| compound | functional | remark | result |
|---|---|---|---|
| In0.5Ga0.5P/Al0.125Ga0.875As0.9375Sb0.0625 heterojunction, coherently strained to (110)-oriented GaAs | ML-HSE06 with spin–orbit coupling | this method failed a lab check | valence-band edge of In0.5Ga0.5P above that of Al0.125Ga0.875As0.9375Sb0.0625 -0.52 eV |
| Al0.6875Ga0.3125As/Si0.0625Ge0.9375 heterojunction, coherently strained to (001)-oriented GaSb | ML-HSE06 with spin–orbit coupling | this method failed a lab check | valence-band edge of Al0.6875Ga0.3125As above that of Si0.0625Ge0.9375 -0.80 eV |
| In0.125Al0.875As0.5625Sb0.4375/In0.6875Al0.0625Ga0.25As heterojunction, coherently strained to (001)-oriented InP | ML-HSE06 with spin–orbit coupling | this method failed a lab check | valence-band edge of In0.125Al0.875As0.5625Sb0.4375 above that of In0.6875Al0.0625Ga0.25As 0.01 eV |
| Si0.46875Ge0.53125/Si0.3125Ge0.6875 on Si(001) | ML-HSE06 with spin–orbit coupling | this method failed a lab check | valence-band edge of Si0.46875Ge0.53125 above that of Si0.3125Ge0.6875 -0.17 eV |
| CdS/Hg0.6875Cd0.3125Te heterojunction, coherently strained to (001)-oriented CdTe | ML-HSE06 with spin–orbit coupling | this method failed a lab check | valence-band edge of CdS above that of Hg0.6875Cd0.3125Te -1.02 eV |
| InAs0.0625P0.9375/In0.5Ga0.5As0.1875P0.8125 on In0.9375Ga0.0625P(001) | ML-HSE06 with spin–orbit coupling | this method failed a lab check | valence-band edge of InAs0.0625P0.9375 above that of In0.5Ga0.5As0.1875P0.8125 -0.16 eV |
| In0.3125Ga0.6875As0.75Sb0.25/In0.75Al0.25As heterojunction, coherently strained to (001)-oriented Al0.875Ga0.125Sb | ML-HSE06 with spin–orbit coupling | this method failed a lab check | valence-band edge of In0.3125Ga0.6875As0.75Sb0.25 above that of In0.75Al0.25As 0.40 eV |
| In0.375Ga0.625Sb/Al0.875Ga0.125Sb on GaSb(001) | ML-HSE06 with spin–orbit coupling | this method failed a lab check | valence-band edge of In0.375Ga0.625Sb above that of Al0.875Ga0.125Sb 0.51 eV |